Estimated by a model fitted to DFT

Q: What does estimated r2SCAN+rVV10 give for P4/nmm InBi(001) on I4/mmm NbPd3(001)?
A: The work of separation (WoS) is 2.27 J/m^2.

Q: What does estimated r2SCAN+rVV10 give for Fd-3m YRh2(100) on Fm-3m Au(111)?
A: The work of separation (WoS) is 3.13 J/m^2.

Q: What does estimated r2SCAN+rVV10 give for c-BN(100)/TlF(100)?
A: The work of separation (WoS) is 0.62 J/m^2.

Q: What does estimated r2SCAN+rVV10 give for Fm-3m Au(100) on F-43m TiPtSn(110) (remark: this method failed a lab check: work of separation)?
A: The work of separation (WoS) is 2.75 J/m^2.

Task: estimate the estimated r2SCAN+rVV10 result for TiIr3(110)/Ir4Si5(001).
Answer: work of separation (WoS) 5.23 J/m^2

Q: What does estimated r2SCAN+rVV10 give for Sr3Ti2O7(001)/BaF2(110)?
A: The work of separation (WoS) is 0.52 J/m^2.

Task: estimate the estimated r2SCAN+rVV10 result for BP(110)/Ag2O3(010).
Answer: work of separation (WoS) 4.74 J/m^2

Task: estimate the estimated r2SCAN+rVV10 result for Pmc21 AlInN2(100) [wurtzite (11-20)] on P63mc ZnO(11-20).
Answer: work of separation (WoS) 4.07 J/m^2

Task: estimate the estimated r2SCAN+rVV10 result for Cmcm Pd3Te2(110) on I4/m Ti4O5(100).
Answer: work of separation (WoS) 2.42 J/m^2

Q: What does estimated r2SCAN+rVV10 give for TaAs(103)/TiSi(110)?
A: The work of separation (WoS) is 2.33 J/m^2.

Q: What does estimated r2SCAN+rVV10 give for R-3m Y2C(0001) on Fm-3m CoSi2(110)?
A: The work of separation (WoS) is 3.18 J/m^2.

Task: estimate the estimated r2SCAN+rVV10 result for Ge(100)/YCuS2(100).
Answer: work of separation (WoS) 0.86 J/m^2

Q: What does estimated r2SCAN+rVV10 give for HfSi(110)/YIr2(100)?
A: The work of separation (WoS) is 3.87 J/m^2.

Task: estimate the estimated r2SCAN+rVV10 result for CoAl(100)/Ru2B3(10-12).
Answer: work of separation (WoS) 5.53 J/m^2

Task: estimate the estimated r2SCAN+rVV10 result for Ta2N(10-10)/WSi2(001).
Answer: work of separation (WoS) 4.19 J/m^2

Q: What does estimated r2SCAN+rVV10 give for MnGa(001)/c-BN(110) (remark: this method failed a lab check: work of separation)?
A: The work of separation (WoS) is 2.26 J/m^2.